La₂Ir₄GeSn₃ (space group Pm, No. 6); ML-r²SCAN; N(EF) with SOC: 0.566 per eV per atom
Ni₅FeInMnCa (space group P-62m, No. 189); ML-r²SCAN; N(EF) with SOC: 0.572 per eV per atom
SnY₂Pd₃S₆ (space group C2/m, No. 12); ML-r²SCAN; N(EF) with SOC: 0.228 per eV per atom
Au₈PdIrSnZn₄ (space group Pmmm, No. 47); ML-r²SCAN; N(EF) with SOC: 0.337 per eV per atom
PtAg₅Ga₆ (space group Immm, No. 71); ML-r²SCAN; N(EF) with SOC: 0.306 per eV per atom
FeNb₁₁Y₂EuO₁₆ (space group P1, No. 1); ML-r2SCAN+U; N(EF) with SOC: 0.260 per eV per atom
Th₃CaAg₂O₁₂ (space group C2/m, No. 12); ML-r²SCAN; N(EF) with SOC: 0.213 per eV per atom
Sn₂Au₂Y (space group Cmcm, No. 63); ML-r²SCAN; N(EF) with SOC: 0.336 per eV per atom
Ag2CrAsSe4 (space group Imma); ML-r²SCAN; N(EF) with SOC: 0.149 per eV per atom
Cu₆CoNb₃Mn₂ (space group Im-3m, No. 229); ML-r²SCAN; N(EF) with SOC: 0.587 per eV per atom
AuPdMgGe (space group P4/nmm, No. 129); ML-r²SCAN; N(EF) with SOC: 0.328 per eV per atom
Zr₁₂ThN₁₆ (space group Pmma, No. 51); ML-r²SCAN; N(EF) with SOC: 0.174 per eV per atom
CuTi₆Te₃S₃ (space group P3, No. 143); ML-r2SCAN+rVV10; N(EF) with SOC: 0.508 per eV per atom
CaGeAs (space group P4/nmm, No. 129); ML-r²SCAN; N(EF) with SOC: 0.260 per eV per atom
Zn₆Au₄Co (space group P-6m2, No. 187); ML-r²SCAN; N(EF) with SOC: 0.308 per eV per atom
Sn₈Ge₂Sb₃As₄Pb (space group I-4, No. 82); ML-r2SCAN+rVV10; N(EF) with SOC: 0.270 per eV per atom